β-Al0.25Ga1.75O3/β-Ga2O3 on β-Al1.25Ga0.75O3(010) by an ML model of a dielectric-dependent hybrid+SOC (remark: this method failed a lab check) -> conduction band step from β-Al0.25Ga1.75O3 to β-Ga2O3 -0.27 eV
LaScO3/KTaO3 on K0.5Na0.5TaO3(001) by an ML model of a dielectric-dependent hybrid+SOC (remark: this method failed a lab check) -> conduction band step from LaScO3 to KTaO3 -2.61 eV
β-(Al0.75Ga0.25)2O3/β-Al0.75In0.5Ga0.75O3, pseudomorphic on β-Al0.25Ga1.75O3(010) by an ML model of a dielectric-dependent hybrid+SOC (remark: this method failed a lab check) -> conduction band step from β-Al1.5Ga0.5O3 to β-Al0.75In0.5Ga0.75O3 -1.59 eV
PbTiO3/LaAl0.75Lu0.25O3, pseudomorphic on SrTiO3(001) by an ML model of a dielectric-dependent hybrid+SOC (remark: this method failed a lab check) -> conduction band step from PbTiO3 to LaAl0.75Lu0.25O3 2.79 eV